| Compound | Method | Work function difference (film minus the substrate) [eV] |
|---|---|---|
| P6/mmm AlB₂(0001) covered by Pm3̄m BaMoO₃(100) | ML-r2SCAN+rVV10 | -2.72 |
| Fm3̄m Cu(100) covered by P4₂/n Nb₃Si(100), coincidence cell 4 | ML-r2SCAN+rVV10 | -0.85 |